Surrogate-model predictions

Pm-3m TmIn3(100) on Fd-3m Si(111); ML-r²SCAN+rVV10 (remark: this method failed a lab check: work of separation); work of separation: 2.35 J/m²
monoclinic magnesium tungstate (010) deposited on tetragonal krypton difluoride (101); ML-r²SCAN+rVV10; work of separation: 0.39 J/m²
CsCl-type PrHg(111) deposited on tetragonal thorium oxysulfide (001); ML-r²SCAN+rVV10 (remark: this method failed a lab check: work of separation); work of separation: 1.12 J/m²
tetragonal trinickel phosphide (101) deposited on bcc tantalum(110); ML-r²SCAN+rVV10; work of separation: 4.58 J/m²
Cmcm CaAg(010) on P-6m2 NbN(10-11); ML-r²SCAN+rVV10; work of separation: 1.83 J/m²
Pm-3n V3Sn(100) on C2/c BiVO4(010); ML-r²SCAN+rVV10 (remark: this method failed a lab check: work of separation); work of separation: 2.72 J/m²
cubic Mo₃Ge(110) deposited on cubic ruthenium aluminide (110); ML-r²SCAN+rVV10; work of separation: 4.76 J/m²
CsCl-type thorium monotelluride (110) deposited on orthorhombic copper monotelluride (001); ML-r²SCAN+rVV10; work of separation: 1.09 J/m²
orthorhombic AlGaN₂(010) [wurtzite (10-10)] deposited on orthorhombic SrCaSi(001); ML-r²SCAN+rVV10; work of separation: 1.55 J/m²
Fm-3m Co2MnGa(100) on P-3m1 Ag2F(10-10); ML-r²SCAN+rVV10; work of separation: 2.58 J/m²
orthorhombic Ca₃AsN(110) deposited on rhombohedral chromium germanium telluride (0001); ML-r²SCAN+rVV10; work of separation: 0.52 J/m²
I-42d ZnGeP2(110) on F-43m LuNiSb(110); ML-r²SCAN+rVV10; work of separation: 1.75 J/m²
P63/mmc Ru(10-11) on Fm-3m LiBr(100); ML-r²SCAN+rVV10 (remark: this method failed a lab check: work of separation); work of separation: 0.66 J/m²
NiAs-type rhodium monotelluride (10-10) deposited on tetragonal germanium dioxide (110); ML-r²SCAN+rVV10 (remark: this method failed a lab check: work of separation); work of separation: 0.35 J/m²
antiperovskite Na₃OCl(100) deposited on orthorhombic Ba₅Sb₄(201); ML-r²SCAN+rVV10; work of separation: 0.99 J/m²
cubic ZrIr₃(100) deposited on tetragonal barium calcium tungstate (110); ML-r²SCAN+rVV10 (remark: this method failed a lab check: work of separation); work of separation: 1.66 J/m²